We used a machine-learned model to estimate what the named method would give for every value below; these are not calculations or measurements. Some random noise has been added.

Within surrogate r2SCAN, the segregation energy (energy change on moving the dopant from inside the semiconductor to its most stable interface site) for interstitial Al at the interface between amorphous Tm0.9Zn0.1O1.45 and Ge(001) (remark: an idealized interface; a learned potential made the glass) comes to -8.80 eV.
According to surrogate r2SCAN, the relaxed separation work for Sc-ended aluminium diboride-type ScB2(0001) covered first with 5.4 atoms/nm² of S and then with Sn(100) (remark: not checked against measurements) equals 0.46 J/m².
In the case of the S_i defect at the plane of contact between TiC and Si(111) (remark: an idealized interface), the interface segregation energy (referenced to the dopant inside the semiconductor, negative if the best interface site attracts it) from surrogate r2SCAN is -2.4 eV.
Note on substitutional B on the Si site in the interfacial region of Ca/Si(001) (remark: an idealized interface): segregation energy (dopant energy at the best interface site minus that inside the semiconductor) with surrogate r2SCAN is about -0.85 eV.
Surrogate HSE06 puts the pair dissociation energy (energy needed to split the neutral pair into isolated neutral defects) for one W atom in an interstitial position paired with one W atom in an interstitial position at nearest-neighbour distance in Ge at about 1.5 eV.
Property: dopant segregation energy; system: a single Zn interstitial located at the Si(001)/amorphous Mg0.8Al0.2O1.1 boundary (remark: an idealized interface; a learned potential made the glass); surrogate r2SCAN value: -0.4 eV.
For a system consisting of C on the Ca sublattice and Ru at an interstitial site on neighbouring sites in CaF2, the surrogate HSE06 binding energy (separated minus paired, all defects neutral) is 5.3 eV.
The entry for Al substituting for Si at the interface of Si(001) with an overlayer of amorphous ErLaO3 (remark: an idealized interface; a learned potential made the glass) records the surrogate r2SCAN segregation energy as -0.6 eV.
In this work, the binding energy (separated minus paired, all defects neutral) for a complex of interstitial Au and the Hf interstitial at nearest-neighbour separation in C at the surrogate HSE06 level is about 3.4 eV.
The surrogate r2SCAN result for the interface segregation energy of Mg at a site normally held by Ge at the plane of contact between Ag and Ge(001) (remark: an idealized interface) is -1.5 eV.
Surrogate HSE06 | a vacancy with one P and one S on neighbouring lattice sites in Ge | overall cluster binding energy (all species neutral, positive when more stable than the fully separated parts) | 4.0 eV
Evaluating the separation energy per unit area (after relaxation, impurity kept on the side that minimizes the energy) for Pd(111) on ZnWO4(010) (wolframite structure) with F at 13.9 atoms per nm² between them (remark: this method failed a lab check: a work of adhesion's change between two substrates) with surrogate r2SCAN+rVV10 gives 0.4 J/m2.
